ML-r2SCAN gives V₂FeZn (P2₁/m) a charge-current spin polarization Pj of 10 %. ML-r2SCAN gives MgIr₁₁ (C2/m) a charge-current spin polarization Pj of 1 %. ML-r2SCAN gives BaMn2Ir3 (Cmcm) a charge-current spin polarization Pj of 13 %. ML-r2SCAN gives BaAg₂MnO₄ (I4̄2m) a charge-current spin polarization Pj of 94 %. ML-r2SCAN gives Ti₆FeSn₅ (Immm) a charge-current spin polarization Pj of 5 %. ML-r2SCAN predicts that Sr₂₀Ir₃Pt₂ (I4₁/amd) has a charge-current spin polarization Pj of -5 %. ML-r2SCAN predicts that CoHfS₃ (Cmc2₁) has a charge-current spin polarization Pj of 15 %. ML-r2SCAN predicts that NbMnPtRh (F-43m) has a charge-current spin polarization Pj of -29 %.